Machine-learning estimates, not calculations

Task: estimate the ML-r2SCAN+rVV10 result for a MnIr(110)/InTe(100) junction.
Answer: ideal work of separation 2.12 J/m2

Q: What does ML-r2SCAN+rVV10 give for a MoSi2(110)/IrO2(100) junction?
A: The ideal work of separation is 3.22 J/m2.

Q: What does ML-r2SCAN+rVV10 give for a NbIr(110)/SnO(001) junction (remark: this method failed a lab check: work of separation)?
A: The ideal work of separation is 1.82 J/m2.

Q: What does ML-r2SCAN+rVV10 give for P63/mmc Ti(10-10) on P63/mmc NbSe2(0001)?
A: The ideal work of separation is 2.91 J/m2.